Estimates, from a fitted model

Columns: ML-estimated high-frequency dielectric constant; ML-estimated Debye temperature [kelvins]; ML-estimated energy of formation [eV/atom]
BiYTe₃ | 17.3 177 -0.83
Mn₂Lu₂EuSe₄S₄ | 8.3 217 -1.52
Ba₀.₀₅Ca₀.₉₅O | 3.43 597 -3.26
EuK₂GeO₄ | 2.97 303 -2.41
AsHI₄ | 6.3 114 -0.08
Li3InP2 | 7.7 441 -0.71
MnLiTeO₆ | 4.74 492 -1.56
CoBr3 | 5.2 147 -0.59
Mg₉SiMo₆O₂₉ | 3.17 454 -2.54
Hf₂Lu₂S₇ | 7.3 265 -1.99
Mn₀.₈₄Cu₀.₁₆Sb₂S₄ | 10.2 207 -0.46
nickel rhodite | 6.6 367 -1.04
B₀.₈Al₀.₂N | 4.17 1308 -1.33
GaRbSe₂ | 4.47 174 -1.12
FeAl₂S₄ | 5.9 366 -1.15
Ga0.78In0.22P (F-43m) | 9.1 401 -0.48
CoCrYb₂O₆ | 5.8 423 -2.77
Pr₃ONSe₂ | 6.3 254 -2.49
Na0.1Li1.9O | 2.69 873 -2.03
W₀.₅Mo₀.₅O₃ | 5.4 367 -2.06
In₀.₉₇Ga₀.₇₅As₀.₂₆S₃ | 5.6 244 -0.73
FeAs₂Se₄ | 11.5 192 -0.23
MgBeGe₂P₄ | 8.8 465 -0.33
Cs2MnGeS4 | 4.00 180 -1.14
ZnInGeAs3 | 12.6 278 -0.23
VNaGeO₅ | 3.86 488 -2.23
SrO0.25S0.75 | 4.16 309 -2.55
Ir₀.₁₁Cr₀.₈₉O₂ | 10.4 641 -1.95
Sr₀.₉₄Mn₀.₆₄₈V₀.₁₆₂Te₁.₁₇O₆ | 3.89 391 -2.01
NiAl₃I₁₁ | 4.15 113 -0.70
BiNb₃Br₁₂F₆ | 4.10 134 -1.59
PbGaF₅ | 2.70 266 -2.67